1. tetragonal Cu2 O2 Zn1 (space group P4_12_12): ML-DFT (r2SCAN) (remark: without LO-TO splitting) maximum zone-center phonon frequency (no LO-TO splitting) 648 cm^-1
2. a-GaAsP (atomic ratio Ga:As:P = 37:29:34): ML-r2SCAN+rVV10 (remark: a learned potential made the glass) density ρ 4.6 g/cm³
3. a-Al19.7Hf13.1Mg5.8O61.5: ML-r2SCAN+rVV10 (remark: a learned potential made the glass) energy of formation ΔEf -3.4 eV/atom
4. bilayer ZnV2As4 (space group 160): ML-r2SCAN+rVV10 (remark: this method failed a lab check) interfacial work of separation 0.44 J m-2
5. hexagonal NbSe2(0001)/tetragonal BaMoO4(112) interface, fit 2: ML-r2SCAN+rVV10 with HSE06 band edges (remark: this method failed a lab check) φBn 3.3 eV
6. β-AlIn0.25Ga0.75O3–β-Al0.25In0.5Ga1.25O3 heterointerface, pseudomorphic on β-Ga2O3(010): an ML model of a dielectric-dependent hybrid with spin–orbit coupling (remark: this method failed a lab check) valence-band edge of β-AlIn0.25Ga0.75O3 above that of β-Al0.25In0.5Ga1.25O3 -0.2 eV
7. GaAsP (87.5% P)–InAlP (75% In) heterointerface, pseudomorphic on InP(001): ML-HSE06 with spin–orbit coupling (remark: this method failed a lab check) conduction-band edge of In0.75Al0.25P above that of GaAs0.125P0.875 0.3 eV
8. a-SiAsSe (atomic ratio Si:As:Se = 15:32:53): ML-hybrid DFT (HSE06) (remark: a learned potential made the glass) predicted band gap (tail states excluded) 2.4 eV